Values estimated by a neural network for real and hypothetical materials (not first-principles results):

* Mn(IO3)4 in P2_1, No. 4: ML-r2SCAN+U compression modulus 26.1 GPa
* AgMg2InTe4 in I-42m, Mg on Ag's site: ML-r2SCAN+rVV10 with HSE06 band edges (remark: further charges may be stable) ε(0/+1) − E_v 2.02 eV
* Hf3Cu3C4Bi2 in R3m, No. 160: ML-DFT (r2SCAN) shear modulus 50 GPa
* Ag2(BF4)F2 (010) in Pmc2_1, No. 26: ML-DFT (r2SCAN) valence band maximum below the vacuum level 7.98 eV
* β-Al0.25Ga1.75O3/β-Al0.75In0.5Ga0.75O3 on β-Al0.5In0.5GaO3(010): an ML model of a dielectric-dependent hybrid + spin-orbit coupling (remark: this method failed a lab check) conduction band discontinuity ΔE_c (positive if higher in β-Al0.75In0.5Ga0.75O3) -0.14 eV
* Ta17Zn5 in P2/m, No. 10: ML-DFT (r2SCAN) compression modulus 178 GPa
* NiPt2In2 (010) in P2_1/c, No. 14: ML-RPBE ΔE_ads(OH) at the RPBE level 0.32 eV
* Ra2ZrSnO6 (211) in Fm-3m, No. 225: ML-DFT (r2SCAN) surface energy γ 1.42 J/m^2
* amorphous B59N20H13Si8 at 1.587 g/cm³: ML-r2SCAN+rVV10 (remark: a learned potential made the glass) formation energy relative to the pure elements -0.21 eV atom⁻¹
* Bi4AlS2 (130) in Cmcm, No. 63: ML-DFT (r2SCAN) surface energy γ 0.17 J/m^2
* AgZn2InTe4 in I-42m, (001) surface: ML-r2SCAN+rVV10 surface energy γ 0.47 J/m^2
* LiBSe2 in P-4m2: ML-r2SCAN+rVV10 compression modulus 66 GPa
* V (110) in contact with corundum-structured In2O3 (11−20): ML-r2SCAN+rVV10 (remark: this method failed a lab check) interface separation energy 4.29 J/m^2
* amorphous Zn0.9Ta0.1O0.7N0.3/GaN insulator-semiconductor interface: ML-r2SCAN with hybrid band edges (remark: a learned potential made the glass; this method failed a lab check) conduction band offset (CBO, Zn0.9Ta0.1O0.7N0.3 relative to GaN) -0.47 eV
* a-ZnTeSe (atomic ratio Zn:Te:Se = 54:37:9): ML-r2SCAN+rVV10 (remark: a learned potential made the glass) Young's modulus E 41.8 GPa
* amorphous Hf84Mo16 oxide: ML-DFT (r2SCAN) (remark: a learned potential made the glass) zero-frequency dielectric constant 18.4
* Sr2Mg5Zn3 in Cmc2_1, No. 36: ML-DFT (r2SCAN) estimated band gap 0.00 eV
* La2SrHfO6 in R-3: ML-DFT (r2SCAN) effective mass of holes 2.05 m_e
* Hf2PNSe in P21/m: ML-r2SCAN+rVV10 enthalpy of formation -1.57 eV atom⁻¹
* Sc3Zn4Ge4 in C2/m, No. 12: ML-DFT (r2SCAN) Drude plasma energy ħΩ_p 3.18 eV
* Mn3Be (0001) in P6_3/mmc, No. 194: ML-DFT (r2SCAN) surface energy γ 1.90 J/m^2
* BaCu6P4 in I4/mmm, No. 139: ML-r2SCAN, quasi-harmonic to first order α_V/3 at 300 K (r2SCAN) 17.4 10⁻⁶/K
* β-(InxGa1−x)2O3 (x = 0.125)/β-(AlxGa1−x)2O3 (x = 0.375) heterojunction, pseudomorphic on β-Al0.75In0.5Ga0.75O3(−201): an ML model of a dielectric-dependent hybrid + spin-orbit coupling (remark: this method failed a lab check) conduction band discontinuity ΔE_c (positive if higher in β-Al0.75Ga1.25O3) 0.52 eV
* AlxGa1−xSb (x = 0.5)/InxGa1−xAs (x = 0.9375) heterojunction, pseudomorphic on GaSb(001): ML-HSE06 + spin-orbit coupling (remark: this method failed a lab check) conduction band discontinuity ΔE_c (positive if higher in In0.9375Ga0.0625As) -1.31 eV